Machine-learning estimates, not calculations

Within estimated r2SCAN+rVV10, Fm-3m Co(111) on P63mc ZnS(0001)B (remark: this method failed a lab check: work of separation) is found to have a work of interfacial separation of 2.1 J m⁻².